Compound; Space group; Case; Functional; Remark; Result
AlFe4; No. 87; -; ML-DFT-r2SCAN; -; shear modulus μ 64 GPa
Pt(111)/TaSi2(11−21) interface; -; -; ML-r²SCAN+rVV10; this method failed a lab check; work of separation 4.80 J m⁻²
ordered AlSb0.8P0.2; No. 9; Al vacancy hopping, ion charge: 3, path: the easiest; ML-r²SCAN+rVV10 on a learned potential's paths; -; migration energy 1.44 eV
PtIr2Ni2; No. 12; -; ML-DFT-r2SCAN; -; plasma frequency 4.34 eV
non-crystalline B0.86Si0.14O1.57; -; -; ML-r²SCAN+rVV10; a learned potential made the glass; density ρ 2.05 g/cm³
ordered Y2PSe0.5S0.5; No. 10; (001) slab; ML-DFT-r2SCAN; -; surface energy σ 1.23 J m⁻²
lead disulfide (PbS2); No. 166; at 300 kelvin; ML-r²SCAN+rVV10; -; isotope-pure lattice thermal conductivity (LTC) 4.3 W/(m K)
ordered RbNa0.5Li0.5Zn3O4; No. 11; -; ML-DFT-r2SCAN; -; r2SCAN-calculated ε_inf 3.57
ordered Ba1.5Sr0.5CuO3; No. 166; neutral Va_{O} defect, O-rich conditions; ML-r²SCAN+rVV10; -; E_form 2.99 eV
Au2Ti; No. 216; -; ML-DFT-r2SCAN; -; plasma frequency 2.53 eV
interface between NiSb2 and 4H-SiC(000-1); -; -; ML-DFT-r2SCAN; -; energy per unit interface area 1.55 J m⁻²
In2Ti4EuGe2C; No. 129; (001) slab; ML-DFT-r2SCAN; -; E_vac − EF 2.67 eV